Estimates, from a fitted model

For each compound: ML-estimated band gap [eV]; ML-estimated melting temperature T_m [K]; ML-estimated formation energy [eV atom⁻¹]; ML-estimated modulus of compression [GPa]
CsZn₄Ga₅Te₁₂ is 1.72 1112 -0.56 27.7
Sn₂SbS₁.₅₆Se₀.₄₄I₃ is 1.55 677 -0.40 20.5
Ce0.98Lu0.02O6 is 2.28 700 -1.5 27.2
CsGd₀.₉₉Sm₀.₀₁ZnTe₃ is 2.09 1379 -1.3 20.5
CsGeSe4 is 1.99 779 -0.63 14.0
Yb2S2.94Se0.06 is 2.25 1877 -2.2 77
CsZr₀.₉W₁.₁O₆ is 3.67 1732 -2.8 79
PbRe₂S₆ is 0.86 1287 -0.49 57
F₇Mn₂Rb₃ is 6.54 1147 -3.0 54
Ba₂ZnTeO₆ is 3.66 1838 -2.4 134
ZnH₈SeO₈ is 5.31 490 -1.1 26.3
K₀.₂Tl₀.₈TbS₂ is 2.11 1559 -1.7 45.8
Li₃Pb₂PN₄ is 1.99 1095 -0.45 65
Na₂HgPbS₄ is 2.05 912 -0.67 28.2
TlAgS2 is 1.31 885 -0.19 45.5
DyCdAgP2 is 1.02 1378 -0.73 72
AgLu(BrO3)4 is 3.33 628 -0.45 31.2
La2(SnN2)3 is 1.73 1726 -0.68 147
monoclinic Na₃Bi₀.₂₅Er₀.₇₅O₄ (P2/c, no. 13) is 2.75 1390 -2.1 69
Al₄Bi₃N₁₀ is 1.94 1270 -0.29 128
SrTe₃ is 0.64 1059 -0.9 29.5
BaGaBO₄ is 5.17 1655 -2.8 80
CaLi₁₄P₂SiN₁₀ is 4.02 1330 -0.9 80
K₂LiS₄As is 2.96 882 -1.0 20.6